Machine-learning estimates, not calculations

{"compound": "2H-MoS₂", "system": "Ga-for-Mo substitution paired with a Si-for-S substitution (Ga_{Mo}–Si_{S})", "method": "ML-predicted DFT-HSE06", "pairing energy (EF at the CBM, positive means attraction) [eV]": -0.5}
{"compound": "cuprite Cu₂O", "system": "S-for-O substitution paired with a W-for-Cu substitution (S_{O}–W_{Cu})", "method": "ML-estimated DFT-HSE06", "pairing energy (neutral defects, positive means attraction) [eV]": 0.13}